Machine-learning estimates, not calculations

Crystal  Functional  W_sep [J m⁻²]
Pm-3m SrMg(100) on P6/mmm NbAu2(10-11)  ML-predicted r2SCAN+rVV10  2.67